Estimated by a model fitted to DFT

| Crystal | Symmetry | Case | Theory | Remark | ε(+2/+1) − E_v [eV] |
|---|---|---|---|---|---|
| monoclinic hafnium oxide | P21/c | manganese on the hafnium site complexed with an interstitial potassium atom | ML-estimated HSE06 hybrid DFT | shallow levels aren't counted | 0.79 |